Rough figures, taken from calculations and perturbed at random

- wurtzite gallium(III) nitride, carbon–scandium defect pair (C_N–Sc_Ga): approximate HSE06 binding energy (positive if they attract) (between neutral defects) 0.04 eV
- monoclinic hafnium dioxide, tin–titanium defect pair (Sn_Hf–Ti_Hf): approximate HSE06 binding energy (positive if they attract) (between neutral defects) 0.06 eV
- ordered Hf₀.₅Zr₀.₅O₂ (space group Pc), strontium–vacancy defect pair (Sr_Hf–V_O), compositionally ordered alloy: approximate HSE06 binding energy (positive if they attract) (Sr_Hf(-2) + v_O(0) → Sr_Hf–v_O(-2)) 0.02 eV
- molybdenite (molybdenum(IV) sulfide) (space group P6₃/mmc), rhenium–selenium defect pair (Re_Mo–Se_S): approximate HSE06 (remark: the donor level of Re_Mo is probably too deep) binding energy (positive if they attract) (Re_Mo(+1) + Se_S(0) → Re_Mo–Se_S(+1)) 0.23 eV
- alpha-aluminium oxide, chlorine–vacancy defect pair (Cl_O–V_Al): approximate HSE06 (remark: Cl_O–v_Al can rearrange into a lower defect; v_Al can rearrange into a lower defect) binding energy (positive if they attract) (Cl_O(+1) + v_Al(-1) → Cl_O–v_Al(0)) 3.39 eV
- zinc-blende GaAs (space group F-43m), N on As's site next to Se on As's site: approximate HSE06 (remark: the host may rearrange around N_As–Se_As(-1)) binding energy (positive if they attract) (N_As(0) + Se_As(+1) + 2 e⁻ → N_As–Se_As(-1)) -0.1 eV
- 4H-SiC (space group P63mc), Cl on C's site next to interstitial H: approximate HSE06 binding energy (positive if they attract) (Cl_C(0) + H_i(-1) → Cl_C–H_i(-1)) 0.97 eV
- hafnon (hafnium orthosilicate), fluorine–vacancy defect pair (F_O–V_Hf): approximate HSE06 (remark: v_Hf(-4) may not be converged) binding energy (positive if they attract) (Fermi level at mid-gap) 2.48 eV
- wurtzite AlN (space group P63mc), C on N's site next to O on N's site: approximate HSE06 binding energy (positive if they attract) (between neutral defects) 3.71 eV
- cubic yttrium(III) oxide, nitrogen–silicon defect pair (N_O–Si_Y): approximate HSE06 binding energy (positive if they attract) (N_O(-1) + Si_Y(+1) → N_O–Si_Y(0)) 1.02 eV
- rutile titania, magnesium–magnesium defect pair (Mg_Ti–Mg_Ti): approximate HSE06 (remark: sensitive to the host's soft mode; the host may rearrange around Mg_Ti–Mg_Ti(0)) binding energy (positive if they attract) (Mg_Ti(0) + Mg_Ti(0) → Mg_Ti–Mg_Ti(0)) 1.07 eV
- bixbyite In2O3 (space group Ia-3), C on O's site next to Si on In's site: approximate HSE06 (remark: C_O–Si_In(+5) has rearranged away from the named sites; C_O–Si_In(+5) may not be converged; the host may rearrange around C_O(+4)) binding energy (positive if they attract) (C_O(+4) + Si_In(+1) → C_O–Si_In(+5)) 1.08 eV
- monoclinic zirconium oxide, calcium–strontium defect pair (Ca_Zr–Sr_Zr): approximate HSE06 (remark: the host may rearrange around Ca_Zr–Sr_Zr(+1); a lower state of Ca_Zr–Sr_Zr(+1) may be missing; the host may rearrange around Ca_Zr(0); the host may rearrange around Sr_Zr(0)) binding energy (positive if they attract) (Ca_Zr(0) + Sr_Zr(0) + h⁺ → Ca_Zr–Sr_Zr(+1)) 2.29 eV
- cassiterite (stannic oxide), aluminum–fluorine defect pair (Al_Sn–F_O): approximate HSE06 binding energy (positive if they attract) (between neutral defects) 2.64 eV
- hexagonal La2O3 (space group P-3m1), Ge on La's site next to Ge on La's site: approximate HSE06 binding energy (positive if they attract) (Ge_La(+1) + Ge_La(+1) → Ge_La–Ge_La(+2)) -0.09 eV
- quartz (silicon dioxide) (space group P3₂21), aluminum–nitrogen defect pair (Al_Si–N_O): approximate HSE06 (remark: the host may rearrange around Al_Si–N_O(+2)) binding energy (positive if they attract) (Fermi level at the valence band's top) 2.21 eV